Machine-learning estimates for materials that may not exist (not calculations):

ML-r2SCAN, quasi-harmonic to first order run on ZnBi2O4 in Fd-3m finished: mean linear thermal expansion at 300 K by r2SCAN = 10 10⁻⁶/K
ML-r²SCAN run on Sb/ZnSe(001) Schottky junction finished: interface energy = 0.7 J/m²
ML-r2SCAN+rVV10 run on Li3GdI3Br3 in P-3m1, no. 164 finished: hole mass = 1.3 m_e
ML-r2SCAN+U run on nickel(II) pyrovanadate in P21/c, no. 14 finished: formation energy = -2.0 eV/atom
ML-r²SCAN run on amorphous Co-Ta-B-Ga (14 at.% Ta, 12 at.% B and 10 at.% Ga, balance Co) (remark: a learned potential made the glass; the modulus is about 15% above a fully relaxed glass's) finished: Young's modulus = 166 GPa
an ML model of a dielectric-dependent hybrid + SOC run on CaHfO3–YInO3 heterointerface on BiScO3(001) (remark: this method failed a lab check) finished: electron barrier from the first layer into the second = -1.2 eV
ML-r²SCAN run on Sc3CoO in Pm-3m, no. 221, (111)-oriented surface finished: work function = 3.8 eV
ML-HSE run on LiSr2Mg2Al5N8 in P-1, no. 2 finished: formation energy = -1.1 eV/atom
ML-r2SCAN+rVV10 run on TlIn5S8 in Pna21, no. 33, (100)-oriented surface finished: ionization energy = 6.2 eV
ML-r2SCAN+rVV10 run on CsInGeCl6 in P-421m, no. 113 finished: mean electron effective mass = 1.0 m_e
ML-r²SCAN run on GaHf4Rh3 in P63/mmc, no. 194 finished: shear modulus = 46 GPa
ML-HSE run on Bi(NbF6)F2 in P21/m finished: electronic permittivity = 2.6
ML-r²SCAN run on amorphous SiO2/HfO2 with an oxide layer of 50% Mo and 50% Zr (remark: a learned potential made the glass; this method failed a lab check; the HfO2 is largely crystalline) finished: threshold shift = -0.18 V
ML-r2SCAN with HSE06's shift run on amorphous Ga-Cr-As (18 at.% Cr and 6 at.% As, balance Ga) (remark: a learned potential made the glass; this method failed a lab check) finished: estimated Tauc gap = 1.7 eV
ML-r²SCAN run on YNbGa in P-62m, no. 189, (20-21)-oriented surface finished: surface energy = 1.5 J/m2
ML-r2SCAN+rVV10 run on Sr2PdO3(001) (Immm)/InGaSb2(100) (P-4m2) [zincblende (110)], lattice match 2 (remark: this method failed a lab check) finished: work of separation = 0.4 J/m²